crystal; space group; system; theory; κL (isotopically pure) [W/(m K)]
Cs2SiTe7Se8; P21/c; at 300 K; ML-DFT (r2SCAN); 0.255
TiFeIrAl; F4̄3m, #216; at 300 K; ML-DFT (r2SCAN); 33